## Cd2SeTe (001) covered by W5Si3
ML-r2SCAN with HSE06 band edges results
remark: this method failed a lab check
φBn: 0.06 eV

## ZnSe (001) covered by LaGe
ML-r2SCAN with HSE06 band edges results
remark: this method failed a lab check
φBn: 0.44 eV

## SiGe (110) covered by Pd3P
ML-r2SCAN with HSE06 band edges results
remark: this method failed a lab check
φBn: 0.74 eV

## SiGe (110) covered by Nb2Se
ML-r2SCAN with HSE06 band edges results
remark: this method failed a lab check
φBn: 0.64 eV

## InAlP2 (001) covered by VPt3
ML-r2SCAN with HSE06 band edges results
remark: this method failed a lab check
φBn: 1.13 eV

## GaAs (001) covered by Ti2Pd
ML-r2SCAN with HSE06 band edges results
remark: this method failed a lab check
φBn: 0.51 eV

## Ca5Au2 on 6H-SiC(0001)
ML-r2SCAN with HSE06 band edges results
remark: this method failed a lab check
φBn: 0.96 eV

## AlSb (001) covered by CaPb3
ML-r2SCAN with HSE06 band edges results
remark: this method failed a lab check
φBn: 0.69 eV

## GaN (0001) covered by WIr3
ML-r2SCAN with HSE06 band edges results
remark: this method failed a lab check
φBn: 1.66 eV

## ZnS (110) covered by NbRh
ML-r2SCAN with HSE06 band edges results
remark: this method failed a lab check
φBn: 1.25 eV

## AlP (110) covered by AuGa
ML-r2SCAN with HSE06 band edges results
remark: this method failed a lab check
φBn: 0.98 eV

## Si (001) covered by HfMo2
ML-r2SCAN with HSE06 band edges results
remark: this method failed a lab check
φBn: 0.31 eV

## YPd3 on ZnSe(001)
ML-r2SCAN with HSE06 band edges results
remark: this method failed a lab check
φBn: 0.72 eV

## PtSn4 on 3C-SiC(001)
ML-r2SCAN with HSE06 band edges results
remark: this method failed a lab check
φBn: 0.55 eV

## V3Sn on 4H-SiC(0001)
ML-r2SCAN with HSE06 band edges results
remark: this method failed a lab check
φBn: 0.88 eV

## SiGe (001) covered by InP3
ML-r2SCAN with HSE06 band edges results
remark: this method failed a lab check
φBn: 0.51 eV

## Ti2N on Si(110)
ML-r2SCAN with HSE06 band edges results
remark: this method failed a lab check
φBn: 0.42 eV

## InP (001) covered by ZrRu
ML-r2SCAN with HSE06 band edges results
remark: this method failed a lab check
φBn: 0.26 eV

## Ge (110) covered by BePd
ML-r2SCAN with HSE06 band edges results
remark: this method failed a lab check
φBn: 0.54 eV

## YC2 on Si(110), with segregated Au
ML-r2SCAN with HSE06 band edges results
remark: this method failed a lab check
φBn: 0.52 eV

## 6H-SiC (000-1) covered by Hf3Si2
ML-r2SCAN with HSE06 band edges results
remark: this method failed a lab check
φBn: 0.85 eV

## Nb3Ir on diamond(111)
ML-r2SCAN with HSE06 band edges results
remark: this method failed a lab check
φBn: 4.03 eV

## AlGaN2 (000-1) covered by VPt2
ML-r2SCAN with HSE06 band edges results
remark: this method failed a lab check
φBn: 1.97 eV

## InAlP2 (001) covered by YGa6
ML-r2SCAN with HSE06 band edges results
remark: this method failed a lab check
φBn: 0.86 eV